Estimates, from a fitted model

Columns: ML-estimated characteristic Debye temperature [kelvin]; ML-estimated Young modulus [gigapascals]
CdLaPO: 321 110
Eu₂Re₆Se₁₁: 189 68
K₂Ho₂B₂TeO₁₀: 423 120
Sn₀.₉₂Ge₀.₀₈: 202 56
In₀.₈₆Pb₀.₁₄: 103 17
CePrSn3Tl5: 148 53
LaFeAsS: 302 100
Ga₃Rh₄S: 323 180
Nb₁.₀₃Te₁.₉₅Se₀.₀₅: 187 64
EuBRu: 254 110
I₃Bi₄Au₃: 104 27
Y₂Cr₂C₃: 460 190
LaPd₁₀P₄: 251 120
strontium orthogermanate: 401 110
Pr₀.₇Sm₀.₃: 155 41
EuPdAs: 218 90
Ag0.95In0.05: 219 80
MnFe₂: 442 210
Sr₃MgPdO₆: 443 170
cubic Au₀.₈Mg₀.₂ [Fm3̄m]: 181 90
SrNdSn: 208 67
Sb₂S: 211 48
ZnNa₂Te₂: 175 27
InOY₃: 328 140
AsPbSe₂: 181 47
Ce(GePt)2: 215 100
Fe₀.₂₃Co₀.₇₇: 434 200
YScGe: 357 130
trigonal Mg₂.₉₉Y₀.₀₁P₂ [P3̄m1]: 443 80
NbAg₁₃: 206 90
VFe1.05As0.05Sb0.95: 349 150
Nb₀.₉₈Ru₁.₀₂: 315 170